compound  space group  theory  formation energy from the elements [eV/atom]
orthorhombic Na$_{3}$Ni$_{2}$RuO$_{6}$  Fddd  ML-r²SCAN+U  -1.52